Estimated by a model fitted to DFT

| Crystal | System | Theory | Result |
|---|---|---|---|
| 4H-SiC | vanadium interstitial migration, q = +1 | surrogate HSE | migration barrier 3.05 eV |
| beta-Si3N4 | P at a site normally held by Si immediately neighbouring P substituting for N | surrogate HSE06 | complex binding energy, P_N(0) + P_Si(-3) → P_N–P_Si(-3) 1.76 eV |